Estimates, from a fitted model

# ML-estimated lattice constant a [Å]; ML-estimated hardness [GPa]; ML-estimated formation enthalpy [eV/atom]
BiBr6K3 [Fm-3m, cubic] is 11.1 0.42 -1.47
Cd2.11Ag1.89 [Fm-3m, cubic] is 3.67 0.72 -0.08
LaTeF [P4/nmm] is 4.33 3.4 -2.98
Ca3TiMn2As6Se2O20 [P-3c1] is 9.4 4.7 -2.03
Al2Bi2Cd2Cl8S3 [P6_3/m, hexagonal] is 9.8 1.2 -1.23
B2Pb2Se5 [P4_12_12, tetragonal] is 8.5 1.8 -0.34
Ca0.17Sr0.83WO4 [I41/a] is 5.50 4.0 -2.78
Ba3Sb [P6_3cm, hexagonal] is 7.6 1.1 -0.73
Co2.31Sc0.69SbO6 [R3] is 5.69 9 -1.92
Mn2O6W [P4_2/mnm, tetragonal] is 4.83 9 -2.08
CaFeGe [P4/nmm, tetragonal] is 4.15 4.9 -0.41
Ca6IrO8 [I4/mmm, tetragonal] is 8.8 9 -2.82
SrZrSi3O9 [P-6c2] is 7.4 9 -3.35
InN3Ti4 [P6_3/mmc, hexagonal] is 3.01 2.9 -1.51
Hf2V3Zn [Fd-3m] is 6.7 6.3 -0.15
Ca0.3Sr0.7Ni1.91As2 [I4/mmm] is 4.11 3.8 -0.69
SmNi3C [Pm-3m] is 4.12 5.6 -0.38
La0.55Pb0.45MnO3 [R-3c, rhombohedral] is 5.20 8 -2.38
N12Ni8Sb7Tm21 [Fm-3m, cubic] is 6.01 7.2 -1.39
Gd0.63Yb0.099Lu0.001Er0.02Sc0.25VO4 [I41/amd] is 7.4 6.4 -3.12
Ca2ClH3 [P-3m1, trigonal] is 3.85 3.0 -1.17
Cl10FeLa6 [P4_1, tetragonal] is 10.7 2.2 -2.27
CDyRh2Si2 [I4/mmm, tetragonal] is 3.95 7.6 -0.76
Cd0.98Ba0.02Sb2O6 [P-31m, trigonal] is 5.26 4.7 -1.63